Machine-learning estimates, not calculations

| compound | theory | remark | interfacial work of separation [J/m^2] |
|---|---|---|---|
| SrPd2(110) [Fd-3m]/Cu3TaSe4(100) [P-43m] interface | ML-estimated r2SCAN+rVV10 | this method failed a lab check: work of separation | 1.6 |